# Predictions of a model fitted to DFT for known or invented materials

According to ML-r2SCAN+rVV10, La4Br5Te in C2/m has a spectral reflectance R(λ) at 633 nm of 30.5 %.
According to ML-r2SCAN, Hf7Mo3C7N3 in R-3m has a spectral reflectance R(λ) at 633 nm of 47.8 %.
According to ML-r2SCAN, Sr2Ga8BiP in Immm has a spectral reflectance R(λ) at 633 nm of 61.0 %.
According to ML-r2SCAN, SrZn2InGa12Pt7 in Amm2 has a spectral reflectance R(λ) at 633 nm of 62.2 %.
According to ML-r2SCAN, NbPdMn in Imm2 has a spectral reflectance R(λ) at 633 nm of 58.7 %.
At the ML-r2SCAN+rVV10 level, Y3Ge2Se in P-3m1 shows a spectral reflectance R(λ) at 633 nm of 37.4 %.
At the ML-r2SCAN level, LiSr2InSn2 in Pnma shows a spectral reflectance R(λ) at 633 nm of 54.2 %.
According to ML-r2SCAN, AuMgSn in P42/mmc has a spectral reflectance R(λ) at 633 nm of 51.0 %.
At the ML-r2SCAN level, Nb9Pd4Pt2Rh9 in C2 shows a spectral reflectance R(λ) at 633 nm of 60.1 %.
According to ML-r2SCAN, Zr2TcSi2 in P4/mbm has a spectral reflectance R(λ) at 633 nm of 49.0 %.
According to ML-r2SCAN+rVV10, Sc9Zn2CN6 in Pmmm has a spectral reflectance R(λ) at 633 nm of 35.6 %.
At the ML-r2SCAN level, Ca3SrSc3Se8 in R-3m shows a spectral reflectance R(λ) at 633 nm of 17.5 %.
According to ML-r2SCAN, MgSc2Pt9 in R-3m has a spectral reflectance R(λ) at 633 nm of 61.2 %.
At the ML-r2SCAN level, Sm3Mg2Si2 in Cmcm shows a spectral reflectance R(λ) at 633 nm of 50.8 %.
According to ML-r2SCAN, Ba3MgAu5 in Pmmn has a spectral reflectance R(λ) at 633 nm of 53.4 %.
According to ML-r2SCAN, CaB2 in P6/mmm has a spectral reflectance R(λ) at 633 nm of 49.0 %.
At the ML-r2SCAN level, Ni5Ga2Zn in I4/mmm shows a spectral reflectance R(λ) at 633 nm of 63.4 %.
At the ML-r2SCAN level, Sr3Rh2Zn9 in Immm shows a spectral reflectance R(λ) at 633 nm of 64.0 %.
According to ML-r2SCAN, Ca3Ni3Si7 in Amm2 has a spectral reflectance R(λ) at 633 nm of 48.9 %.
At the ML-r2SCAN level, La2Au6Si3 in P-62m shows a spectral reflectance R(λ) at 633 nm of 53.6 %.
At the ML-r2SCAN level, Ti4Cu2Al5 in P2/m shows a spectral reflectance R(λ) at 633 nm of 54.7 %.
According to ML-r2SCAN, Mn3Nb2Ga2 in R-3m has a spectral reflectance R(λ) at 633 nm of 54.1 %.
According to ML-r2SCAN, TiNbSnB in P-6m2 has a spectral reflectance R(λ) at 633 nm of 48.0 %.
At the ML-r2SCAN level, CaPd2SbAs in I4mm shows a spectral reflectance R(λ) at 633 nm of 46.9 %.
At the ML-r2SCAN+rVV10 level, Ca2PdIn in R3m shows a spectral reflectance R(λ) at 633 nm of 64.7 %.
At the ML-r2SCAN level, La2NiPt4Si3 in P-4m2 shows a spectral reflectance R(λ) at 633 nm of 51.0 %.
According to ML-r2SCAN, YMnRh2 in Fm-3m has a spectral reflectance R(λ) at 633 nm of 56.6 %.
At the ML-r2SCAN level, SrIrCuGa in R3m shows a spectral reflectance R(λ) at 633 nm of 54.8 %.
According to ML-r2SCAN, LaZrCuNiSn6 in P4/mmm has a spectral reflectance R(λ) at 633 nm of 61.8 %.
According to ML-r2SCAN, ordered PdIn0.5Al1.5 in Fmmm has a spectral reflectance R(λ) at 633 nm of 63.7 %.
At the ML-r2SCAN level, Cu4Rh in C2/m shows a spectral reflectance R(λ) at 633 nm of 67.0 %.
According to ML-r2SCAN, AlZn7 in Fm-3m has a spectral reflectance R(λ) at 633 nm of 93.0 %.